{"compound": "Y6InB3Ir5", "space_group": "No. 71", "method": "ML-HSE", "predicted E_g [eV]": 0.00}
{"compound": "Tl4ON2", "space_group": "No. 167", "method": "ML-HSE", "predicted E_g [eV]": 0.23}
{"compound": "Zn(0001) on a scheelite-structured PbWO4(101) substrate", "method": "ML-r2SCAN+rVV10 with HSE06 band edges", "n-SBH [eV]": 1.79}
{"compound": "(001)-oriented BaSn2Bi3 surface", "space_group": "No. 59", "method": "ML-RPBE", "E_surf [J m-2]": 0.14}
{"compound": "rhombohedral Sr3P2O8(01-12)/tetragonal CuInSe2(110) interface", "method": "ML-r2SCAN+rVV10 with HSE06 band edges", "barrier height for holes going from the film to the substrate [eV]": -3.24}
{"compound": "ZnPd3", "space_group": "No. 65", "method": "ML-r²SCAN", "unscreened plasma frequency [eV]": 6.11}
{"compound": "ordered CuIn0.5Al0.5Se0.5Te1.5", "space_group": "No. 1", "method": "an ML model of an optimally tuned hybrid with spin-orbit coupling", "predicted E_g [eV]": 1.40}
{"compound": "BaIr3Si2", "space_group": "No. 191", "method": "ML-r²SCAN", "bulk resistivity at room temperature [μΩ·cm]": 16.2}
{"compound": "SbCuS2", "space_group": "Pnma", "system": "S vacancy, in the growth that favours it most", "method": "ML-r2SCAN+rVV10 with HSE06 band edges", "remark": "further charges may be stable", "ΔH_f (E_F = E_VBM + E_g/2) [eV]": 1.59}
{"compound": "(001)-oriented Sr2ZnSi2OS6 surface", "space_group": "No. 113", "system": "from the bulk band edges", "method": "ML-r²SCAN", "E_vac − E_VBM [eV]": 5.36}
{"compound": "a-W0.75Si0.25Ox", "method": "ML-r2SCAN with HSE06's shift", "remark": "a learned potential made the glass; this method failed a lab check", "predicted Tauc optical gap [eV]": 4.09}
{"compound": "ZrF4", "space_group": "Cc", "method": "ML-HSE", "predicted E_g [eV]": 7.70}
{"compound": "amorphous Te58Ge23Si19 oxide", "method": "ML-r2SCAN+rVV10", "remark": "a learned potential made the glass", "Young's modulus of elasticity [GPa]": 50.8}
{"compound": "Ir3Al", "space_group": "No. 143", "method": "ML-r²SCAN", "bulk resistivity at room temperature [μΩ·cm]": 73}
{"compound": "InxGa1−xAs (x = 0.9375)/ZnTe heterostructure, (001) orientation, at the in-plane lattice constant of In0.125Al0.875Sb", "method": "ML-HSE06+SOC", "remark": "this method failed a lab check", "barrier height for electrons going from the first layer to the second layer [eV]": 1.55}
{"compound": "β-(AlxGa1−x)2O3 (x = 0.375)/β-Al0.75In0.5Ga0.75O3 heterostructure, (−201) orientation, at the in-plane lattice constant of β-Al0.5In0.25Ga1.25O3", "method": "an ML model of a dielectric-dependent hybrid+SOC", "remark": "this method failed a lab check", "barrier height for holes going from the first layer to the second layer [eV]": -0.36}
{"compound": "Ti5As3O", "space_group": "No. 193", "method": "ML-GGA-PBEsol", "shear modulus G [GPa]": 84}
{"compound": "K2MnBr4", "space_group": "No. 11", "method": "ML-r2SCAN+U", "m_e* [mₑ]": 0.45}
{"compound": "tetragonal TlInSe2(110)/cubic CaO(100) interface", "method": "ML-r2SCAN+rVV10 with HSE06 band edges", "barrier height for holes going from the film to the substrate [eV]": 1.37}
{"compound": "Ba10Ga2Cu3Ag5", "space_group": "No. 194", "method": "ML-r²SCAN", "bulk elastic modulus [GPa]": 22.1}
{"compound": "Pm-3n W(100) on Fm-3m CaS(100)", "method": "ML-r2SCAN+rVV10 with HSE06 band edges", "remark": "this method failed a lab check", "n-SBH [eV]": 0.61}
{"compound": "Pd(001) on an andalusite-structured Al2SiO5(101) substrate", "method": "ML-r2SCAN+rVV10 with HSE06 band edges", "n-SBH [eV]": 3.40}
{"compound": "LaIn3Pd3Pt9Au8", "space_group": "No. 156", "method": "ML-r²SCAN", "predicted E_g [eV]": 0.00}
{"compound": "Ag2V4O11", "space_group": "No. 12", "system": "strontium dopant on a silver site", "method": "ML-HSE", "remark": "further charges may be stable", "(+/0) defect level above the top of the valence band [eV]": 1.88}